TiTa3Nb (space group C2/m) by ML-r2SCAN meta-GGA -> phonon-limited resistivity at 300 K 50 μΩ cm
Ge12Si13Se75 glass by ML-HSE06 hybrid DFT (remark: a learned potential made the glass) -> estimated gap without tail states 2.5 eV
Ca2AuGa (space group P2_1/m) by ML-r2SCAN meta-GGA -> plasma frequency 3.5 eV
CH6N2O3(010) surface (space group Pbcn), from the bulk band edges by ML-HSE06 hybrid DFT -> ionization energy 7.5 eV